The standard ML-estimated elastic stiffness constant C13 of Nb21O8 is 124 GPa.
Re: ML-estimated lattice thermal conductivity of In0.904Co0.0916Ni0.8244Pt0.18 [Pm-3m]
It's 4.77 W/(m K).
LiZnInSbP has an ML-estimated volume per atom of approximately 22 Å³.
Note that the room-temperature ML-estimated formation enthalpy of S3Tl2 is -0.18 eV/atom.
It is known that Ag2RuO3 has an ML-estimated total thermal conductivity of 1.8 W/(m K).
R3m CdAl4Sb4S (RT): ML-estimated total thermal conductivity = 5.1 W/(m K)
For P0.95As0.05I3: ML-estimated band gap ≈ 2.18 electron-volts
Actually the ML-estimated static dielectric constant of Sr(ClO3)2 is 6.3.
Actually the ML-estimated elastic constant C12 of GaCo3 is 59 GPa.
Meanwhile, the ML-estimated high-frequency dielectric constant of CuLuO3 is 7.0.
We study InSe3, whose ML-estimated band gap is 1.73 electron volts.
Fe4Cu3P6S24's ML-estimated volume per atom V₀ is 21.2 Å³.
For CaH8C4F4O2, the room-temperature ML-estimated atomic volume is 9.7 Å³.
At ambient conditions the ML-estimated compression modulus of Rb2Zn2W3O12 is 62 GPa.
-- ML-estimated band gap energy of K0.95Cs0.05CeS2 is 2.55 eV
Re: ML-estimated direct gap of Ce8Sb2O15
It's 2.05 eV.